The numbers that follow are not calculations or measurements: all are machine-learned estimates of what the specified method would give. Some random noise has been added.

Result for InP with the Sb-on-P substitution sitting right next to the F_i defect (remark: all defects neutral), estimated HSE06 level, binding energy: 0.4 eV.
The interface segregation energy that estimated r2SCAN assigns to Sb substituting for Si at the junction of Er5Si3 and Si(111) (remark: an idealized interface) is about -1.99 eV.
If estimated HSE06 is used for a pair of adjacent defects in anatase TiO2 comprising an empty O lattice site and vanadium substituting for Ti, the resulting binding energy (cost of moving the two defects far apart, all species neutral) is -0.2 eV.
When Te on the N sublattice and the Cr_i defect on neighbouring sites in β-Si3N4 (remark: all defects neutral) is treated with estimated HSE06, the defect-defect binding energy is about -0.1 eV.
As for the O_i defect at the interface of Si(111) with an overlayer of Au3Zn (relaxed from COD 1510522) (remark: an idealized interface), the interface segregation energy with estimated r2SCAN comes out at about -0.63 eV.
Note on the TiAl(101)/AlF3(01-12) (rhombohedral trifluoride structure) boundary decorated with 9.0 atoms/nm² of Cl (remark: not checked against measurements): work of separation (relaxed, with the impurity staying on whichever surface gives the lower energy) with estimated r2SCAN is 0.2 J/m².
The estimated HSE06 number for the sequential binding energy (energy with which the preformed neutral cluster holds one further neutral interstitial) of a vacancy whose nearest neighbours include one Zn in germanium after capturing one Pd atom in an interstitial position is 3.0 eV.
In the case of the Zn interstitial and Mo on the Cd sublattice side by side in CdTe, the pair binding energy (neutral charge states, negative if unbound) from estimated HSE06 is 1.0 eV.
